These calculated values have been blurred a little, so none is exact

- wurtzite GaN, Mn on Ga's site: approximate HSE06 +2/+1 ionization level above the VBM 0.35 eV
- polar orthorhombic HfO2 (Pca21), Sc on Hf's site next to Ta on Hf's site: approximate HSE06 (remark: some electrons of Sc_Hf–Ta_Hf(-5) may be the host's own; Sc_Hf–Ta_Hf(-5) may not be converged; some electrons of Ta_Hf(-4) may be the host's own) binding energy (positive if they attract) (Sc_Hf(-1) + Ta_Hf(-4) → Sc_Hf–Ta_Hf(-5)) -0.4 eV
- monoclinic ZrO2, C atom occupying an O site paired with N in place of one O atom: approximate HSE06 (remark: the host may rearrange around C_O(+4); a level of C_O–N_O may be missing) pair binding energy (C_O(+4) + N_O(-1) → C_O–N_O(+3)) 2.97 eV
- 3C-SiC, B_C-H_i pair: approximate HSE06 ε(+1/0) − E_V 0.24 eV